According to ML-r²SCAN+rVV10 and r²SCAN, ZrSeTe (No. 156) has a largest longitudinal piezoelectric charge coefficient of 6.6 pC/N.

According to ML-r²SCAN+U shifted to the HSE06 gap, ZnFeTi2O6 (No. 1) has a direct optical absorption onset E_onset at 10 μm⁻¹ of 3.31 eV.

According to ML-r²SCAN+rVV10, SrRuB (No. 129) has a minimum plasma frequency of 1.64 eV.

At the ML-r²SCAN+rVV10 with HSE06 band edges level, Sb2Se3(100) (Pnma) deposited on HfO2(101) (P42/nmc) shows a conduction-band edge of Sb2Se3 above that of HfO2 of -2.52 eV.

At the ML-r²SCAN+rVV10 shifted to the HSE06 gap level, Ge7H5Tb3OSe (No. 14) shows a Δn at 589 nm of 0.57.

At the ML-r2SCAN level, Cs2ThI6 (P-62m) shows a longitudinal piezoelectric g constant maximised over direction of 148 mV m/N.

At the ML-r2SCAN level, BaCaIr2N2 (No. 115) shows a real part of the relative permittivity at 633 nm of -2.2.

At the ML-r2SCAN level, Sc2Ag5Sb3 (No. 72) shows a density of states at the Fermi energy of 0.207 per eV per atom.

According to ML-r2SCAN, Y3RuRh2 (P4/mmm) has a charge-current spin polarization P_j of 6 %.

According to ML-r2SCAN, Pt3NiTa12 (No. 123) has a magnetic moment per atom of 0.000 μ_B/atom.

At the ML-r²SCAN+rVV10 level, Mg2SnBr6 (No. 162) shows a m_h* (DOS) of 1.68 m_0.

According to ML-r2SCAN, Ag3Pd3P2S8 (P1) has a dE_g/dP of -13 meV/GPa.